Al2NiRh3Sn4 (P-4m2) by ML-r2SCAN => Im ε_inter at ħω = 0.5 eV 62
RhPdGa (I4mm) by ML-r2SCAN => Im ε_inter at ħω = 0.5 eV 38.4
NaRh6Si4 (P-6m2) by ML-r2SCAN => Im ε_inter at ħω = 0.5 eV 44.3
LaY (Cmcm) by ML-r2SCAN => Im ε_inter at ħω = 0.5 eV 59
SrTaNbVB2C2 (R3m) by ML-r2SCAN => Im ε_inter at ħω = 0.5 eV 36.5
Y6CIn2 (C2/m) by ML-r2SCAN => Im ε_inter at ħω = 0.5 eV 35.2
Ho5Ga3 (P4/ncc) by ML-r2SCAN => Im ε_inter at ħω = 0.5 eV 62
Ca2NiAl2 (C2/c) by ML-r2SCAN => Im ε_inter at ħω = 0.5 eV 64
Mg4Te3Sn (R-3m) by ML-r2SCAN => Im ε_inter at ħω = 0.5 eV 0.452
LaAu (Fd-3m) by ML-r2SCAN => Im ε_inter at ħω = 0.5 eV 56
TiCa2Pt (Cmcm) by ML-r2SCAN => Im ε_inter at ħω = 0.5 eV 42.4
Mg6Si2Sn3GeAu12 (P2/m) by ML-r2SCAN => Im ε_inter at ħω = 0.5 eV 113
Ca3CuPd3Si2 (P63/mmc) by ML-r2SCAN => Im ε_inter at ħω = 0.5 eV 47
H2Rh5Sb (Fmmm) by ML-r2SCAN => Im ε_inter at ħω = 0.5 eV 76
Sr3Pd2Zn2Cu4 (Immm) by ML-r2SCAN => Im ε_inter at ħω = 0.5 eV 57
MgHf2TiAs (P4/mmm) by ML-r2SCAN => Im ε_inter at ħω = 0.5 eV 41.0
CaIr2Zn10 (R3m) by ML-r2SCAN => Im ε_inter at ħω = 0.5 eV 111
Sc2Zr3Si2 (C2/m) by ML-r2SCAN => Im ε_inter at ħω = 0.5 eV 56
Sr2Pt3Zn6 (P-62m) by ML-r2SCAN => Im ε_inter at ħω = 0.5 eV 68
Hf3Ca2Sb3 (P63/mcm) by ML-r2SCAN => Im ε_inter at ħω = 0.5 eV 30.0
HfTi2O (Cmcm) by ML-r2SCAN => Im ε_inter at ħω = 0.5 eV 40.0
LaSc3Al9Zn4Bi3 (P-3m1) by ML-r2SCAN => Im ε_inter at ħω = 0.5 eV 73
SrCu4Mg6 (P-6m2) by ML-r2SCAN => Im ε_inter at ħω = 0.5 eV 129
PdPt2Zn4 (I4/mmm) by ML-r2SCAN => Im ε_inter at ħω = 0.5 eV 68
CrAu3 (Pmmn) by ML-r2SCAN => Im ε_inter at ħω = 0.5 eV 64
Ti3Fe4IrRh2 (P6_3/mmc) by ML-r2SCAN => Im ε_inter at ħω = 0.5 eV 74
FeSnIrGa (F-43m) by ML-r2SCAN => Im ε_inter at ħω = 0.5 eV 54
Ta12Al3Co2B6S5 (P2/m) by ML-r2SCAN => Im ε_inter at ħω = 0.5 eV 47
Co5Pd (P4/mmm) by ML-r2SCAN => Im ε_inter at ħω = 0.5 eV 76
LaY9Al5Ga2Cu (Cmc2_1) by ML-r2SCAN => Im ε_inter at ħω = 0.5 eV 48
VZnInGe (Pmmm) by ML-r2SCAN => Im ε_inter at ħω = 0.5 eV 37.2
Gd2Ag9Ir6Au (P3m1) by ML-r2SCAN => Im ε_inter at ħω = 0.5 eV 77